Surrogate-model predictions

When Ccce AuSn4(010) on a Fm-3m SrSe(100) substrate is calculated with ML-estimated r2SCAN+rVV10 (remark: this method failed a lab check: work of separation), the work of separation is 0.73 J/m².